A fitted model's guesses:

We ran ML-r2SCAN+rVV10 with HSE06 band edges on Cs2S(100) with a PdSe(100) overlayer and found that its VBO (PdSe relative to Cs2S) is -0.06 eV.

We ran ML-r2SCAN+rVV10 with HSE06 band edges on t-ZrO2(001) with a cubic SrZrO3(100) overlayer, lattice match 2 and found that its VBO (SrZrO3 relative to ZrO2) is 1.40 eV.

We ran ML-r2SCAN+rVV10 with HSE06 band edges on InPO4(011) with a Sc4C3(110) overlayer and found that its VBO (Sc4C3 relative to InPO4) is 3.80 eV.

We ran ML-r2SCAN+rVV10 with HSE06 band edges on Pbcn CaNb2O6(100) on I4/mmm Na2HgO2(110) and found that its VBO (CaNb2O6 relative to Na2HgO2) is -0.57 eV.

When InSe(0001) (P63/mmc) with a HgCdTe2(100) [zincblende (110)] overlayer is calculated with ML-r2SCAN+rVV10 with HSE06 band edges, the VBO (HgCdTe2 relative to InSe) is 0.56 eV.

When Ge(110) with a BiI3(0001) overlayer is calculated with ML-r2SCAN+rVV10 with HSE06 band edges, the VBO (BiI3 relative to Ge) is -2.16 eV.

We ran ML-r2SCAN+rVV10 with HSE06 band edges on MgSiN2(010) with a SnO(001) overlayer and found that its VBO (SnO relative to MgSiN2) is 1.91 eV.

We ran ML-r2SCAN+rVV10 with HSE06 band edges on MgCN2(11-20) with an ε-GaSe(0001) overlayer and found that its VBO (GaSe relative to MgCN2) is 0.35 eV.

We ran ML-r2SCAN+rVV10 with HSE06 band edges on KMgH3(100) with a ZnSiN2(010) overlayer and found that its VBO (ZnSiN2 relative to KMgH3) is 0.11 eV.

We ran ML-r2SCAN+rVV10 with HSE06 band edges on ErNiSb(110) with an AlP(110) overlayer (remark: 4f levels left out) and found that its VBO (AlP relative to ErNiSb) is -1.28 eV.

We ran ML-r2SCAN+rVV10 with HSE06 band edges on P-6c2 BaTiSi3O9(11-20) on Pm-3m BaSnO3(100) and found that its VBO (BaTiSi3O9 relative to BaSnO3) is -0.82 eV.

When Ta3N5(110) with a Cu3TaS4(110) overlayer is calculated with ML-r2SCAN+rVV10 with HSE06 band edges, the VBO (Cu3TaS4 relative to Ta3N5) is 0.59 eV.

We ran ML-r2SCAN+rVV10 with HSE06 band edges on GeS(001) with a PbSe(100) overlayer and found that its VBO (PbSe relative to GeS) is 0.38 eV.

When ZnRh2O4(110) with a MoSe2(0001) overlayer is calculated with ML-r2SCAN+rVV10 with HSE06 band edges, the VBO (MoSe2 relative to ZnRh2O4) is 0.61 eV.

We ran ML-r2SCAN+rVV10 with HSE06 band edges on cubic C(111) with a Gd3BiO3(001) overlayer (remark: 4f levels left out) and found that its VBO (Gd3BiO3 relative to C) is 2.03 eV.

We ran ML-r2SCAN+rVV10 with HSE06 band edges on trigonal SiO2(10-11) with a La2O2Te(101) overlayer, lattice match 2 and found that its VBO (La2O2Te relative to SiO2) is 4.54 eV.

When InAs(110) with a TiO2(101) (P42/mnm) overlayer, lattice match 2 is calculated with ML-r2SCAN+rVV10 with HSE06 band edges, the VBO (TiO2 relative to InAs) is -2.33 eV.

When Ag2GeS3(100) with a ZnCl2(010) overlayer is calculated with ML-r2SCAN+rVV10 with HSE06 band edges, the VBO (ZnCl2 relative to Ag2GeS3) is -2.02 eV.

We ran ML-r2SCAN+rVV10 with HSE06 band edges on TlI(010) with a SnO2(100) overlayer and found that its VBO (SnO2 relative to TlI) is -3.04 eV.

When As2Te3(100) with a SnF3(100) overlayer is calculated with ML-r2SCAN+rVV10 with HSE06 band edges, the VBO (SnF3 relative to As2Te3) is -2.78 eV.

We ran ML-r2SCAN+rVV10 with HSE06 band edges on F-43m GaAs(100) on P63/mmc MoS2(0001) and found that its VBO (GaAs relative to MoS2) is 1.05 eV.

We ran ML-r2SCAN+rVV10 with HSE06 band edges on R-3m B6As(10-11) on I-42d CuInSe2(110) and found that its VBO (B6As relative to CuInSe2) is -0.69 eV.

We ran ML-r2SCAN+rVV10 with HSE06 band edges on NaNO3(10-11) with a CeO2(111) overlayer and found that its VBO (CeO2 relative to NaNO3) is 0.66 eV.

When NiAl2C2(0001) (P-3m1) with a K3Sb(0001) overlayer is calculated with ML-r2SCAN+rVV10 with HSE06 band edges, the VBO (K3Sb relative to NiAl2C2) is 0.50 eV.